Learned estimates of DFT results for known or invented materials (not first-principles results):

ML-r²SCAN run on LiZn2Cd2B4H21 in P-4, (101)-oriented surface finished: surface energy γ = 0.10 J m-2
ML-r²SCAN+rVV10 with HSE06 band edges run on Ga4P3As in I-42m, Ga vacancy, in the growth that favours it most (remark: further charges may be stable) finished: ΔHf (EF = E_VBM + Eg/2) = 2.76 eV
ML-r²SCAN+rVV10 run on In4Al3O10 in I4/mmm finished: G = 79 GPa
ML-r²SCAN run on Ac4SiS8 in F-43m, (100)-oriented surface, from the bulk band edges finished: valence band maximum below the vacuum level = 5.09 eV
ML-r²SCAN run on amorphous SiO2/HfO2 with a mixed-oxide dipole layer (75% Ac, 25% Sm) (remark: a learned potential made the glass; this method failed a lab check; the HfO2 is largely crystalline) finished: Vt shift = -0.575 V
ML-r²SCAN run on Ca2MnAl3 in P6_3/mmc, (10-12)-oriented surface finished: work function Φ = 3.13 eV
ML-r²SCAN, quasi-harmonic to first order run on Ti4NbCo5 in R-3m finished: direction-averaged linear expansion coefficient αL(300 K) computed with the r2SCAN functional = 7.4 ppm/K
ML-r²SCAN run on KNa2LiSn2Si2 in Pnma, (011) surface finished: surface energy γ = 0.34 J m-2
ML-r²SCAN+rVV10 with HSE06 band edges run on Li2O(110)/Ce(001) interface finished: n-type SBH = 2.25 eV
ML-HSE06 run on Zn3ScAlTe6 in R3 finished: ε∞ = 7.48
ML-r²SCAN+rVV10 with HSE06 band edges run on cubic NiAl(110) deposited on trigonal Ge2Sb2Te5(0001) (remark: this method failed a lab check) finished: n-type SBH = 0.02 eV
ML-r²SCAN+rVV10 run on Cu(111)/SnO monolayer finished: Wad (unrelaxed) = 1.25 J m-2
ML-r²SCAN+U+rVV10 run on Zn2FeSbO6 in P2_1/m (remark: without LO-TO splitting) finished: maximum zone-center phonon frequency (no LO-TO splitting) = 756 1/cm
an ML model of a dielectric-dependent hybrid with spin–orbit coupling run on interface of KTaO3 with CaZrO3 on a (001) Ba0.5Pb0.5Hf0.25Sn0.75O3 substrate (remark: this method failed a lab check) finished: Ev(KTaO3) - Ev(CaZrO3) = 0.48 eV
ML-r²SCAN run on Gd contact to O-terminated diamond(110) finished: interfacial energy per unit area (γ_int) = -5.12 J m-2
ML-r²SCAN with HSE06's shift run on non-crystalline Si0.43Zr0.34B0.23O1.885 (remark: a learned potential made the glass; this method failed a lab check) finished: predicted Tauc optical gap = 5.72 eV
ML-r²SCAN run on Li3CoH6 in Fm-3m finished: electron effective mass = 0.67 m0
ML-r²SCAN run on RbNaBa5Nb8O26 in P4/mmm finished: E_f = -3.04 eV/atom
ML-r²SCAN+rVV10 run on Te9Se2SN24 in P-1 finished: predicted energy gap = 1.42 eV
an ML model of a learned potential run on non-crystalline Ge0.16Si0.32Se0.26S0.26 finished: dens. = 2.89 g/cc
ML-r²SCAN run on V4Si2N in Pbam, (110)-oriented surface finished: work function Φ = 4.20 eV
ML-r²SCAN run on ErPt5Si in P4/mmm finished: K0 = 208 GPa
ML-GGA-PBEsol run on Ba2MgSi2 in P4/mbm, (211)-oriented surface finished: work function Φ = 2.73 eV
ML-DD-RSH-CAM run on BaVSbO6 in P-31c, nitrogen replacing oxygen (N_O) (remark: further charges may be stable) finished: E(0/−) - E_VBM = 3.00 eV
ML-PBEsol with spin–orbit coupling run on Mn2CSO in F-43m finished: electron-phonon resistivity at 300 K = 78 μΩ cm
ML-r²SCAN run on Ca6SiO8 in Fm-3m, (100) surface finished: surface energy γ = 0.64 J m-2
ML-r²SCAN run on amorphous SiO2/HfO2 with a mixed-oxide dipole layer (75% Cs, 25% W) (remark: a learned potential made the glass; this method failed a lab check; the HfO2 is largely crystalline) finished: Vt shift = -1.724 V
ML-r²SCAN+rVV10 run on C22H19NOPt in P1 finished: hole mass = 9.9 m0
ML-r²SCAN+rVV10 run on R-3 Pd20Te7(10-11) on Cmc21 Si2N2O(110) (remark: this method failed a lab check) finished: work of separation W_sep = 1.60 J m-2
ML-r²SCAN+rVV10 run on Ni(100)/SnS2 monolayer finished: Wad (unrelaxed) = 5.74 J m-2
ML-HSE06 with spin–orbit coupling run on CdSe/MgS0.0625Te0.9375 on InP(001) (remark: this method failed a lab check) finished: Ec(MgS0.0625Te0.9375) - Ec(CdSe) = 1.49 eV
ML-r²SCAN+rVV10 run on K4Na2Y3Sb3Te12 in P1 (remark: without LO-TO splitting) finished: maximum zone-center phonon frequency (no LO-TO splitting) = 193 1/cm